* InNiSm$_{3}$S$_{7}$ (Pnma): ML-DFT-r2SCAN incompressibility 71 GPa
* monoclinic Al$_{2}$O$_{3}$(100) covered by monoclinic Ca$_{3}$V$_{2}$O$_{8}$(100): ML-r²SCAN+rVV10 (remark: this method failed a lab check) work of separation per unit area 0.8 J m-2
* Nb(110) bonded to fluorite-type BaF$_{2}$(111): ML-r²SCAN+rVV10 with HSE06 band edges Schottky barrier to the conduction band 2.3 eV
* IrRuCoTi (Pmmm): ML-DFT-r2SCAN shear elastic modulus 103 GPa
* cubic ZrO$_{2}$(110)/orthorhombic BiTaO$_{4}$(010) interface: ML-r²SCAN+rVV10 with HSE06 band edges band offset VBM(ZrO$_{2}$) − VBM(BiTaO$_{4}$) -0.1 eV
* (01-12) Bi$_{5}$Tl$_{8}$Ca$_{4}$S$_{12}$ surface (R-3): ML-r²SCAN+rVV10 specific surface energy 0.4 J m-2
* Sn$_{3}$Zn$_{3}$Sr$_{2}$Ge$_{4}$ (P4/nmm): ML-DFT-r2SCAN plasma frequency 4.7 eV
* amorphous Na65Mg18In17 oxide: ML-r²SCAN+rVV10 (remark: a learned potential made the glass) modulus of elasticity in tension 55 GPa
* CaSr$_{2}$P$_{2}$ (Cmc2$_{1}$), phosphorus-on-calcium antisite defect ($\mathrm{P_{Ca}}$), under the most favorable growth conditions for the defect: ML-r²SCAN with HSE06 band edges (remark: further charges may be stable) defect formation energy at mid-gap 1.9 eV
* junction between In$_{0.6875}$Ga$_{0.3125}$As$_{0.875}$Sb$_{0.125}$ and CdSeTe (31.25% Te) on a (001) InAs substrate: ML-HSE06 with spin–orbit coupling (remark: this method failed a lab check) band offset VBM(In$_{0.6875}$Ga$_{0.3125}$As$_{0.875}$Sb$_{0.125}$) − VBM(CdSe$_{0.6875}$Te$_{0.3125}$) 0.5 eV
* BaLiB$_{3}$S$_{6}$ (Cc): ML-DFT-r2SCAN estimated energy gap 3.1 eV
* I4/m Nb4N5(100) on Pnma P2O5(100): ML-r²SCAN+rVV10 with HSE06 band edges (remark: this method failed a lab check) Schottky barrier to the conduction band 1.1 eV
* N in an hcp Co matrix (T = 600 K): ML-DFT-r2SCAN ΔG$_{seg}$ (bulk → GB) -0.5 eV
* amorphous Si$_{46}$C$_{54}$ (mass density 2.539 g cm⁻³): ML-r²SCAN+rVV10 (remark: a learned potential made the glass) formation energy per atom 0.3 eV atom⁻¹
* stage-1 LiC$_{6}$: ML-DFT-r2SCAN (remark: without LO-TO splitting) maximum zone-center phonon frequency (no LO-TO splitting) 1426 1/cm
* Al$_{4}$Sc$_{2}$Si$_{4}$O$_{17}$ (R3m), scandium-on-silicon antisite defect ($\mathrm{Sc_{Si}}$): ML-DD-RSH-CAM (remark: further charges may be stable) ε(1+/0) − E$_{v}$ 1.6 eV